According to ML-r2SCAN+rVV10 with HSE06 band edges, monolayer SnSe2 on Cu(100) (remark: this method failed a lab check) has a Schottky barrier height for electrons of 0.14 eV. According to ML-r2SCAN+rVV10 with HSE06 band edges, Hf(0001) in contact with NaCl(110) (rock salt structure) has a Schottky barrier height for electrons of 1.52 eV. At the ML-DFT-r2SCAN level, Hf₃PdSb₇ (space group Pnma, #62) shows a bulk modulus of 95 GPa. At the ML-r2SCAN+rVV10, without spin-orbit coupling, averaged at 300 K, over all directions level, Ba₂PdHfO₆ (space group Fm-3m, #225) shows an average effective mass of holes of 3.19 m_e. At the ML-DFT-HSE06 level, a (001) slab of phoenicochroite (lead chromate oxide) (from the bulk band edges) shows a valence band maximum below the vacuum level of 7.43 eV. According to ML-r2SCAN+rVV10, amorphous Co58Al32Ta10 oxide (remark: a learned potential made the glass) has a material density of 5.25 g/cm³. According to ML-DFT-r2SCAN, EuNiOS (space group P6₃mc, #186) has a plasma frequency ωp of 1.25 eV. According to ML-r2SCAN+U, a LuFeO₃(100) slab (space group Pnma, #62) (from the bulk band edges) has a valence band maximum below the vacuum level of 6.28 eV.